Surrogate-model predictions

We ran ML-HSE06 on one O atom in place of a host Si atom as a nearest neighbour of a single B atom replacing C in 3C-SiC (remark: shallow levels aren't counted) and found that its transition level above valence band (+1/0) is 1.45 eV.